Neural-network predictions.

formula & space group & case & functional & remark & result \\
\hline
triclinic H$_{28}$C$_{22}$S$_{4}$O$_{3}$ & P$\bar{1}$ & - & ML-r2SCAN+rVV10 & - & effective mass of a hole (m*$_{h}$) 9.7 m₀ \\
cubic SrCSn$_{4}$ & F$\bar{4}$3m & - & ML-r²SCAN & - & ω$_{p}$ 2.45 eV \\
cubic LiAl$_{2}$Te$_{4}$ & Fd$\bar{3}$m & (100) slab & ML-RPBE & - & CO adsorption energy (RPBE) -0.25 eV \\
monoclinic Sc$_{2}$CrC$_{2}$ & C2/m & - & ML-r²SCAN & - & estimated E$_{g}$ 0.00 eV \\
Mn3Pd on amorphous Al2O3 & - & - & ML-r²SCAN & a learned potential made the glass & ideal work of separation with unrelaxed surfaces 1.35 J m⁻² \\
orthorhombic BaSr$_{2}$Ga$_{3}$Si$_{3}$N$_{9}$ & Pmc2$_{1}$ & - & ML-r²SCAN & - & high-frequency relative permittivity 4.88 \\
AgScO$_{2}$(01$\bar{1}$2) (R$\bar{3}$m)/Cs$_{2}$HgO$_{2}$(001) (I4/mmm) interface & - & - & ML-r2SCAN+rVV10 & this method failed a lab check & interfacial work of separation 0.32 J m⁻² \\
ZrSiS/monolayer antimonene & - & - & ML-r2SCAN+rVV10 with HSE06 band edges & this method failed a lab check & n-SBH 1.28 eV \\